Machine-learning estimates, not calculations

formula	case	method	binding energy (positive if they attract) (Sn_Hf(0) + Sr_Hf(0) → Sn_Hf–Sr_Hf(0)) [eV]
polar orthorhombic HfO2	Sn on the Hf sublattice next to Sr substituting for Hf	estimated HSE06	0.42